Surrogate-model predictions

surrogate r²SCAN+rVV10 run on Fd-3m LiGa(110) on Fd-3m La2Zr2O7(110) (remark: this method failed a lab check: work of separation) finished: W_sep = 0.8 J/m²
surrogate r²SCAN+rVV10 run on LaZn5(10-10)/VRh3(100) finished: W_sep = 3.9 J/m²
surrogate r²SCAN+rVV10 run on TaB(001)/TaRu(110) finished: W_sep = 5.7 J/m²
surrogate r²SCAN+rVV10 run on NbB(010)/SrMg2Sb2(0001) (remark: this method failed a lab check: work of separation) finished: W_sep = 2 J/m²
surrogate r²SCAN+rVV10 run on Fd-3m LaRh2(111) on Fm-3m Na2S(111) (remark: this method failed a lab check: work of separation) finished: W_sep = 0.9 J/m²
surrogate r²SCAN+rVV10 run on ScAl3(111)/CoSi2(111) finished: W_sep = 2.6 J/m²
surrogate r²SCAN+rVV10 run on Y(0001)/TaSi2(0001) interface (remark: this method has passed no lab check, and failed one on pairs that react) finished: W_sep = 3.4 J/m²
surrogate r²SCAN+rVV10 run on Na(110)/SrSnO3(001) interface (remark: this method failed a lab check: a work of adhesion's change between two substrates) finished: W_sep = 1.7 J/m²
surrogate r²SCAN+rVV10 run on Re(0001)/corundum-type Ga2O3(0001) interface (remark: this method failed a lab check: a work of adhesion's change between two substrates) finished: W_sep = 1.4 J/m²
surrogate r²SCAN+rVV10 run on PdHg(111)/δ-NbN(100) finished: W_sep = 1.8 J/m²
surrogate r²SCAN+rVV10 run on YPd3(110)/Li(100) finished: W_sep = 2.6 J/m²
surrogate r²SCAN+rVV10 run on TbMg(100)/ScPt3(110) finished: W_sep = 4.5 J/m²
surrogate r²SCAN+rVV10 run on ZrTe(10-11)/BaAu2P4(001) (remark: this method failed a lab check: work of separation) finished: W_sep = 2.5 J/m²
surrogate r²SCAN+rVV10 run on HfB2(10-11)/ZrN(100) finished: W_sep = 2.4 J/m²
surrogate r²SCAN+rVV10 run on ZrNi3(10-11)/NiSi(011) finished: W_sep = 4.3 J/m²
surrogate r²SCAN+rVV10 run on IrGe4(10-11)/NbC(100) finished: W_sep = 1.8 J/m²
surrogate r²SCAN+rVV10 run on P43212 ZnP2(001) on R-3m BaGeF6(10-10) finished: W_sep = 0.4 J/m²
surrogate r²SCAN+rVV10 run on ZrNi3(10-10)/KMgH3(110) (remark: this method failed a lab check: work of separation) finished: W_sep = 1.9 J/m²
surrogate r²SCAN+rVV10 run on Sr(111)/Sr-ended SrMoO3(001) interface (remark: this method has passed no lab check, and failed one on pairs that react) finished: W_sep = 0.9 J/m²
surrogate r²SCAN+rVV10 run on Ir3Si(001)/bcc W(110) finished: W_sep = 6.7 J/m²
surrogate r²SCAN+rVV10 run on Mo2GaC(10-12)/CaSO4(100) (remark: this method failed a lab check: work of separation) finished: W_sep = 0.6 J/m²
surrogate r²SCAN+rVV10 run on NiMnSb(111)/trigonal SiO2(10-10) (remark: this method failed a lab check: work of separation) finished: W_sep = 2.6 J/m²
surrogate r²SCAN+rVV10 run on Pnma Ni2Si(101) on Pm-3m YPt3(110) finished: W_sep = 4.2 J/m²
surrogate r²SCAN+rVV10 run on PtGe2(101)/ZrPtGe(001) finished: W_sep = 2.4 J/m²
surrogate r²SCAN+rVV10 run on Ru7B3(10-10)/ZrH2(101) finished: W_sep = 3.6 J/m²
surrogate r²SCAN+rVV10 run on LaMg(110)/SrTiN2(001) (remark: this method failed a lab check: work of separation) finished: W_sep = 0.9 J/m²
surrogate r²SCAN+rVV10 run on P213 FeSi(100) on P63/mmc LiO(10-12) finished: W_sep = 3.9 J/m²
surrogate r²SCAN+rVV10 run on TiW(111) [bcc (111)]/MnAs(10-10) finished: W_sep = 3.2 J/m²
surrogate r²SCAN+rVV10 run on Pd3Sn(111)/K2O(111) (remark: this method failed a lab check: work of separation) finished: W_sep = 0.6 J/m²
surrogate r²SCAN+rVV10 run on InS(010)/Sr2NI(10-14) finished: W_sep = 0.9 J/m²
surrogate r²SCAN+rVV10 run on Au(100)/Cu3NbS4(100) (remark: this method failed a lab check: work of separation) finished: W_sep = 1.2 J/m²
surrogate r²SCAN+rVV10 run on Ta2C(10-10)/Au(111) finished: W_sep = 4.4 J/m²